Estimated by a model fitted to DFT

{"compound": "CuS2(110) [Pa-3] on Ba2MgWO6(110) [Fm-3m]", "method": "estimated r²SCAN+rVV10", "remark": "this method failed a lab check: work of separation", "interface separation energy [J/m^2]": 0.72}
{"compound": "Fm-3m Ag(111) on P63/m Si3N4(0001)", "method": "estimated r²SCAN+rVV10", "remark": "this method failed a lab check: work of separation", "interface separation energy [J/m^2]": 1.45}
{"compound": "Ir3Si4(100) [Pnma] on PdHg(110) [P4/mmm]", "method": "estimated r²SCAN+rVV10", "interface separation energy [J/m^2]": 2.28}
{"compound": "LaPt2(111) [Fd-3m] on SnO2(101) [P42/mnm]", "method": "estimated r²SCAN+rVV10", "remark": "this method failed a lab check: work of separation", "interface separation energy [J/m^2]": 3.6}
{"compound": "Fm-3m TbTe(100) on Immm Na2PtO2(011)", "method": "estimated r²SCAN+rVV10", "remark": "this method failed a lab check: work of separation", "interface separation energy [J/m^2]": 0.53}
{"compound": "Ba3SnO(100) [Pm-3m] on FePt(100) [P4/mmm]", "method": "estimated r²SCAN+rVV10", "interface separation energy [J/m^2]": 2.25}
{"compound": "AlNbO4(110) [C2/m] on K2S(110) [Fm-3m]", "method": "estimated r²SCAN+rVV10", "interface separation energy [J/m^2]": 0.77}
{"compound": "CuAl2(110) [I4/mcm] on In(110) [I4/mmm]", "method": "estimated r²SCAN+rVV10", "interface separation energy [J/m^2]": 1.43}
{"compound": "Pm-3m TmIn3(110) on Cmcm CaAg(001)", "method": "estimated r²SCAN+rVV10", "interface separation energy [J/m^2]": 1.63}
{"compound": "ScB2(0001) [P6/mmm] on CrB(021) [Cmcm]", "method": "estimated r²SCAN+rVV10", "interface separation energy [J/m^2]": 6.69}
{"compound": "Co(100) [Fm-3m] on TiSi2(001) [Fddd]", "method": "estimated r²SCAN+rVV10", "interface separation energy [J/m^2]": 4.78}
{"compound": "Ta2C(10-10) [P-3m1] on Co(111) [Fm-3m]", "method": "estimated r²SCAN+rVV10", "interface separation energy [J/m^2]": 5.21}
{"compound": "MnPd(110) [P4/mmm] on SnS(100) [Pnma]", "method": "estimated r²SCAN+rVV10", "remark": "this method failed a lab check: work of separation", "interface separation energy [J/m^2]": 1.29}
{"compound": "Al(001)/LaAlO3(11−20) interface", "method": "estimated r²SCAN+rVV10", "remark": "this method failed a lab check: a work of adhesion's change between two substrates", "work of interfacial separation per unit area [J/m^2]": 1.33}
{"compound": "TiAlN2(001) [P4/mmm] [rock salt (100)] on PrMg2(100) [Fd-3m]", "method": "estimated r²SCAN+rVV10", "interface separation energy [J/m^2]": 1.69}
{"compound": "Im-3m Na(100) on Pm-3m SrZrO3(110)", "method": "estimated r²SCAN+rVV10", "remark": "this method failed a lab check: work of separation", "interface separation energy [J/m^2]": 0.53}
{"compound": "HfH2(101) [I4/mmm] on NbTe2(20-1) [C2/m]", "method": "estimated r²SCAN+rVV10", "interface separation energy [J/m^2]": 0.95}
{"compound": "TaB(111) [Cmcm] on Ac(111) [Fm-3m]", "method": "estimated r²SCAN+rVV10", "interface separation energy [J/m^2]": 2.72}
{"compound": "Mo3Al2C(110) [P4132] on Al2TiO5(010) [Cmcm]", "method": "estimated r²SCAN+rVV10", "remark": "this method failed a lab check: work of separation", "interface separation energy [J/m^2]": 1.69}
{"compound": "Al(111)/ε-TaN-structured TaN(10−11) interface", "method": "estimated r²SCAN+rVV10", "remark": "this method has passed no lab check, and failed one on pairs that react", "work of interfacial separation per unit area [J/m^2]": 2.51}
{"compound": "Nb2Se(001) [C2/m] on FeCo(110) [Pm-3m]", "method": "estimated r²SCAN+rVV10", "interface separation energy [J/m^2]": 2.36}
{"compound": "PbTe(111) [Fm-3m] on RuAl2(001) [Fddd]", "method": "estimated r²SCAN+rVV10", "interface separation energy [J/m^2]": 1.01}
{"compound": "ZrNi3(10-10) [P63/mmc] on Cu(110) [Fm-3m]", "method": "estimated r²SCAN+rVV10", "interface separation energy [J/m^2]": 3.75}
{"compound": "OsAs2(010) [Pnnm] on HgCdO2(11-1) [C2/m]", "method": "estimated r²SCAN+rVV10", "interface separation energy [J/m^2]": 0.94}
{"compound": "P63/mmc Os(10-10) on Fm-3m HoN(100)", "method": "estimated r²SCAN+rVV10", "remark": "this method failed a lab check: work of separation", "interface separation energy [J/m^2]": 2.66}
{"compound": "NbRuSb(100) [F-43m] on ZrS2(0001) [P-3m1]", "method": "estimated r²SCAN+rVV10", "interface separation energy [J/m^2]": 1.24}
{"compound": "Li(111) [Im-3m] on Mg3Sb2(10-11) [P-3m1]", "method": "estimated r²SCAN+rVV10", "remark": "this method failed a lab check: work of separation", "interface separation energy [J/m^2]": 1.08}
{"compound": "Y2BiO2(001) [I4/mmm] on ThIr5(0001) [P6/mmm]", "method": "estimated r²SCAN+rVV10", "interface separation energy [J/m^2]": 3.69}
{"compound": "HfTe3(001) [P21/m] on Sb2Se3(100) [Pnma]", "method": "estimated r²SCAN+rVV10", "remark": "this method failed a lab check: work of separation", "interface separation energy [J/m^2]": 0.26}
{"compound": "Fe(100) [Im-3m] on Y3Ge5(010) [Fdd2]", "method": "estimated r²SCAN+rVV10", "interface separation energy [J/m^2]": 3.1}
{"compound": "P-3m1 PtSe2(0001) on Pmn21 Cu2HgSiS4(010)", "method": "estimated r²SCAN+rVV10", "remark": "this method failed a lab check: work of separation", "interface separation energy [J/m^2]": 0.39}
{"compound": "Ru7B3(11-20) [P63mc] on LaSn3(110) [Pm-3m]", "method": "estimated r²SCAN+rVV10", "interface separation energy [J/m^2]": 3.17}